{"compound": "F-43m ScPdSb(100) on Fm-3m Au(100), fit 2", "method": "ML-r2SCAN+rVV10", "remark": "this method failed a lab check", "work of separation per unit area [J m-2]": 2.2}
{"compound": "Hf₃InC₂ MAX phase", "method": "ML-r2SCAN", "bare plasma frequency ωpl [eV]": 3.8}